Surrogate-model predictions

a PdGe(111)/MgAg(100) junction was studied in ML-estimated r2SCAN+rVV10, where its work of separation equals 2.28 J/m². Within ML-estimated r2SCAN+rVV10, P6/mmm NbAu2(10-11) on I4/mmm Bi2O2Te(112) (remark: this method failed a lab check: work of separation) is found to have a work of separation of 1.44 J/m². a LaGa2(10-12)/YGe3(010) junction was studied in ML-estimated r2SCAN+rVV10, where its work of separation equals 2.28 J/m². Within ML-estimated r2SCAN+rVV10, CuAu(101) on Sr-ended SrMoO3(001) (cubic perovskite structure) (remark: this method has passed no lab check, and failed one on pairs that react) is found to have a work of separation of 1.35 J/m².